A fitted model's guesses (not simulated directly)

With ML-r2SCAN+rVV10, we obtain for GaMgAgSe3 in Cm a vibrational free energy (298 K) of -36 meV/atom.

With ML-r2SCAN, we obtain for InNiDy3S7 in P6_3 a vibrational free energy (298 K) of -16 meV/atom.

Calculations on Ba2GeScO6 in P2_1/c with ML-r2SCAN yield a vibrational free energy (298 K) of 15 meV/atom.

With ML-r2SCAN+rVV10, we obtain for lead tetroxide in P2_1/c a vibrational free energy (298 K) of -4 meV/atom.

With ML-r2SCAN, we obtain for AlLiCs2F6 in R-3m a vibrational free energy (298 K) of 6 meV/atom.

With ML-r2SCAN, we obtain for Lu2BaTe4 in Pnma a vibrational free energy (298 K) of -66 meV/atom.

With ML-r2SCAN, we obtain for GaMg2AsO6 in R3 a vibrational free energy (298 K) of 61 meV/atom.

Calculations on V3CaO6 in P2_1/c with ML-r2SCAN+U yield a vibrational free energy (298 K) of 47 meV/atom.

With ML-r2SCAN+rVV10, we obtain for SnAc2Br8 in C2/m a vibrational free energy (298 K) of -72 meV/atom.

Calculations on Sr7Cr8AgSe14O46 in C2/c with ML-r2SCAN yield a vibrational free energy (298 K) of 34 meV/atom.

With ML-r2SCAN+rVV10, we obtain for PtCs2Se2 in Immm a vibrational free energy (298 K) of -65 meV/atom.

With ML-r2SCAN, we obtain for La3WO9B in P1 a vibrational free energy (298 K) of 40 meV/atom.

With ML-r2SCAN+rVV10, we obtain for Lu3AgAs2Se2 in P-4m2 a vibrational free energy (298 K) of -46 meV/atom.

With ML-r2SCAN, we obtain for Bi2OC2N4 in C2/c a vibrational free energy (298 K) of 55 meV/atom.

Calculations on Pt9Cu2Ag in P4/mmm with ML-r2SCAN yield a vibrational free energy (298 K) of -41 meV/atom.

Calculations on SnLiP in P6_3 with ML-r2SCAN+rVV10 yield a vibrational free energy (298 K) of -9 meV/atom.

With ML-r2SCAN, we obtain for Gd2Ge4O11 in C2/c a vibrational free energy (298 K) of 45 meV/atom.

With ML-r2SCAN+U, we obtain for Zn6SrBa2P6Se8O16 in Imm2 a vibrational free energy (298 K) of 26 meV/atom.

Calculations on ZnH2C4O4 in C2/c with ML-r2SCAN yield a vibrational free energy (298 K) of 133 meV/atom.

With ML-r2SCAN+rVV10, we obtain for strontium diiodide in Pba2 a vibrational free energy (298 K) of -83 meV/atom.

Calculations on ZrSi2N4 in Pm with ML-r2SCAN yield a vibrational free energy (298 K) of 85 meV/atom.

Calculations on Ga2MgTe4 in I-4 with ML-r2SCAN+rVV10 yield a vibrational free energy (298 K) of -45 meV/atom.

With ML-r2SCAN+rVV10, we obtain for Cs18Te3P2S3 in R3 a vibrational free energy (298 K) of -92 meV/atom.

With ML-r2SCAN, we obtain for SnAg2BaS4 in I222 a vibrational free energy (298 K) of -41 meV/atom.

With ML-r2SCAN+rVV10, we obtain for Y2Sr2Se5 in P-3m1 a vibrational free energy (298 K) of -41 meV/atom.

Calculations on SnSrAs2 in I-42d with ML-r2SCAN+rVV10 yield a vibrational free energy (298 K) of -49 meV/atom.

With ML-r2SCAN, we obtain for Zr4Gd2O11 in C2/c a vibrational free energy (298 K) of 38 meV/atom.

With ML-r2SCAN, we obtain for CoZnAs in P-62m a vibrational free energy (298 K) of -21 meV/atom.

With ML-r2SCAN, we obtain for InAg2BSe4 in I-4 a vibrational free energy (298 K) of -35 meV/atom.

Calculations on TlIn2As3 in I-4m2 with ML-r2SCAN+rVV10 yield a vibrational free energy (298 K) of -48 meV/atom.

Calculations on HfPbSe3 in Pnma with ML-r2SCAN+rVV10 yield a vibrational free energy (298 K) of -54 meV/atom.

With ML-r2SCAN, we obtain for SnSr2O2Se2 in C2/m a vibrational free energy (298 K) of -15 meV/atom.